amorphous Ge₄₄Te₃₈Sn₁₅Sb₃ | ML-r²SCAN with HSE06's shift (remark: a learned potential made the glass; this method failed a lab check) | estimated Tauc gap 0.29 eV